Machine-learning estimates, not calculations

Q: What does ML-estimated r²SCAN+rVV10 give for Ta (110) (Im-3m)/BaNbO₃ (100) (Pm-3m)?
A: The work of separation W_sep is 2.92 J m-2.